ML estimates for possibly hypothetical materials.

Q: What does ML-r²SCAN give for yttrium sesquisulfide (space group Ia-3)?
A: The ⟨ħω_LO⟩ is 42 meV.

Q: What does ML-r2SCAN+rVV10 and r2SCAN give for AcN2F5 (space group Immm)?
A: The ⟨ħω_LO⟩ is 39 meV.

Task: estimate the ML-r²SCAN result for NaGa2Si2AgO8 (space group C2/m).
Answer: ⟨ħω_LO⟩ 49 meV

Task: estimate the ML-r2SCAN+rVV10 and r2SCAN result for TeS (space group C2).
Answer: ⟨ħω_LO⟩ 19 meV

Q: What does ML-r2SCAN+rVV10 and r2SCAN give for AuOsBr6 (space group C2/m)?
A: The ⟨ħω_LO⟩ is 16 meV.

Q: What does ML-r2SCAN+rVV10 and r2SCAN give for SbLaO3 (space group Cc)?
A: The ⟨ħω_LO⟩ is 50 meV.

Q: What does ML-r²SCAN give for PbZnF6 (space group R-3)?
A: The ⟨ħω_LO⟩ is 41 meV.

Q: What does ML-r2SCAN+rVV10 and r2SCAN give for K2PdSe2 (space group Immm)?
A: The ⟨ħω_LO⟩ is 19 meV.

Task: estimate the ML-r²SCAN result for barium monouranate (space group Pbcm).
Answer: ⟨ħω_LO⟩ 55 meV

Q: What does ML-r²SCAN give for TiAl2In2SiO10 (space group P-1)?
A: The ⟨ħω_LO⟩ is 73 meV.

Task: estimate the ML-r²SCAN result for KAlGe3O8 (space group P-1).
Answer: ⟨ħω_LO⟩ 52 meV

Q: What does ML-r²SCAN give for Bi2SnO6 (space group P-31c)?
A: The ⟨ħω_LO⟩ is 53 meV.

Q: What does ML-r²SCAN give for MgNi(CN)4 (space group P42/mcm)?
A: The ⟨ħω_LO⟩ is 46 meV.

Q: What does ML-r²SCAN give for KTh3Te8W (space group Pm-3)?
A: The ⟨ħω_LO⟩ is 16 meV.

Q: What does ML-r2SCAN+rVV10 and r2SCAN give for Mg7SnSb7Se7S15 (space group Cm)?
A: The ⟨ħω_LO⟩ is 28 meV.

Q: What does ML-r2SCAN+rVV10 and r2SCAN give for Rb3In2As3 (space group P21/m)?
A: The ⟨ħω_LO⟩ is 16 meV.

Task: estimate the ML-r²SCAN result for Rb2Ta3GaN8 (space group C2).
Answer: ⟨ħω_LO⟩ 49 meV

Task: estimate the ML-r²SCAN result for Al2Cd13Sn2Te12O50 (space group C2/c).
Answer: ⟨ħω_LO⟩ 50 meV

Q: What does ML-r²SCAN give for Bi2MgGeO6 (space group R3)?
A: The ⟨ħω_LO⟩ is 60 meV.

Q: What does ML-r2SCAN+rVV10 and r2SCAN give for vanadyl trifluoride (space group P21/c)?
A: The ⟨ħω_LO⟩ is 55 meV.

Q: What does ML-r2SCAN+rVV10 and r2SCAN give for NaTlCdGa2Te4 (space group I212121)?
A: The ⟨ħω_LO⟩ is 13 meV.

Task: estimate the ML-r²SCAN result for Li3PaGe2Se6 (space group C2/m).
Answer: ⟨ħω_LO⟩ 26 meV

Task: estimate the ML-r²SCAN result for magnesium germanium nitride (space group Cc).
Answer: ⟨ħω_LO⟩ 91 meV

Task: estimate the ML-r²SCAN result for Sr2PrTaO6 (space group P21/c).
Answer: ⟨ħω_LO⟩ 66 meV